Machine-learning estimates, not calculations

Formula & Space group & Case & Functional & Remark & Result \\
\hline
ferroelectric orthorhombic HfO2 & - & Mn–F defect pair (Mn_i–F_O) & ML-estimated hybrid DFT (HSE06) & - & E_bind for neutral defects (energy cost of separating the pair) 1.5 eV \\
4H-SiC & - & Ru–P defect pair (Ru_C–P_C) & ML-estimated hybrid DFT (HSE06) & shallow levels aren't counted & trap level Et − Ev (+/0) 2.3 eV \\
2H-WS2 & - & vacancy–Re defect pair (V_S–Re_W) & ML-estimated hybrid DFT (HSE06) & shallow levels aren't counted & trap level Et − Ev (+/0) 0.22 eV \\
ZrO2 & P42/nmc & Co migration by the interstitial mechanism, tetragonal, charge +3 & ML-estimated hybrid DFT (HSE06) & - & migration barrier 2.64 eV \\
α-Al2O3 & R-3c, No. 167 & Nb–Ga defect pair (Nb_Al–Ga_Al) & surrogate hybrid DFT (HSE06) & - & E_bind for (Ga_Al-Nb_Al)^3- from Ga_Al^2- + Nb_Al^- (energy cost of separating the pair) 0.13 eV \\
GaN & P6_3mc, No. 186 & interstitial Sr (Sr_i) diffusion, wurtzite, q = +2 & ML-estimated DFT (r2SCAN) & - & migration barrier 1.11 eV \\
ZrHfO4 & Pc, No. 7 & Cr–Ba defect pair (Cr_i–Ba_Hf), an ordered alloy & ML-estimated hybrid DFT (HSE06) & - & E_bind for (Ba_Hf-Cr_i)^0 from Ba_Hf^2- + Cr_i^2+ (energy cost of separating the pair) 1.15 eV \\
C & Fd-3m & Ru on C's site next to S on C's site & ML-predicted hybrid DFT (HSE06) & shallow levels aren't counted & trap level Et − Ev (3+/2+) 0.29 eV \\
beta-Ga2O3 & C2/m, No. 12 & Ni–Zr defect pair (Ni_i–Zr_Ga) & ML-predicted hybrid DFT (HSE06) & - & E_bind for (Zr_Ga-Ni_i)^2+ from Zr_Ga^+ + Ni_i^+ (energy cost of separating the pair) -0.5 eV \\
cubic GaAs & - & Mn–Cu defect pair (Mn_i–Cu_i) & ML-predicted hybrid DFT (HSE06) & - & E_bind for p-type limit, EF = Ev (energy cost of separating the pair) -0.28 eV \\
zinc-blende SiGe & - & P–Mn defect pair (P_Si–Mn_Ge), an ordered alloy & ML-predicted hybrid DFT (HSE06) & shallow levels aren't counted & trap level Et − Ev (+/0) 0.34 eV \\